Machine-learning estimates, not calculations

Q: What does surrogate r2SCAN+rVV10 give for a film of hexagonal WN(0001) on rhombohedral Bi₂Te₃(0001) (remark: this method failed a lab check: work of separation)?
A: The work of separation is 1.43 J/m2.

Q: What does surrogate r2SCAN+rVV10 give for a film of tetragonal LiOH(001) on rhombohedral BiI₃(01-12)?
A: The work of separation is 0.19 J/m2.

Task: estimate the surrogate r2SCAN+rVV10 result for I41/amd Zr9S2(101) on R-3m KTbS2(10-14) (remark: this method failed a lab check: work of separation).
Answer: work of separation 1.76 J/m2

Task: estimate the surrogate r2SCAN+rVV10 result for a film of L12 Ni₃Si(111) on cubic TiRu(111).
Answer: work of separation 4.27 J/m2

Q: What does surrogate r2SCAN+rVV10 give for a film of cubic Cu₃Au(100) on hexagonal Hf(0001)?
A: The work of separation is 4.24 J/m2.

Task: estimate the surrogate r2SCAN+rVV10 result for a film of tetragonal CaHCl(001) on rhombohedral AlF₃(11-20).
Answer: work of separation 0.49 J/m2

Q: What does surrogate r2SCAN+rVV10 give for a film of orthorhombic Sr₂SnS₄(100) on cubic AlAs(110)?
A: The work of separation is 0.82 J/m2.

Q: What does surrogate r2SCAN+rVV10 give for a film of C15 YRh₂(111) on cubic PdCu₃(111)?
A: The work of separation is 3.35 J/m2.

Q: What does surrogate r2SCAN+rVV10 give for a film of hexagonal LaGa₂(10-12) on fcc Pb(100)?
A: The work of separation is 1.5 J/m2.

Q: What does surrogate r2SCAN+rVV10 give for a film of fcc Pd(100) on cubic Ti₂C(111)?
A: The work of separation is 5.66 J/m2.

Q: What does surrogate r2SCAN+rVV10 give for P63/mmc NiSb(10-11) on I-42d CuGaS2(110) (remark: this method failed a lab check: work of separation)?
A: The work of separation is 1.28 J/m2.

Q: What does surrogate r2SCAN+rVV10 give for Cmcm SnSe(010) on Fm-3m NaBr(110)?
A: The work of separation is 0.3 J/m2.

Q: What does surrogate r2SCAN+rVV10 give for a film of CsCl-type PrHg(110) on hexagonal Ti₅Si₃(10-11)?
A: The work of separation is 2.34 J/m2.

Task: estimate the surrogate r2SCAN+rVV10 result for I4/mmm Hf3Te2(001) on Fd-3m LuIr2(111).
Answer: work of separation 1.31 J/m2

Task: estimate the surrogate r2SCAN+rVV10 result for a film of hexagonal MgB₂(0001) on L12 NbIr₃(111).
Answer: work of separation 5.7 J/m2

Task: estimate the surrogate r2SCAN+rVV10 result for a film of cubic SrTl(111) on zinc-blende BeTe(110) (remark: this method failed a lab check: work of separation).
Answer: work of separation 0.59 J/m2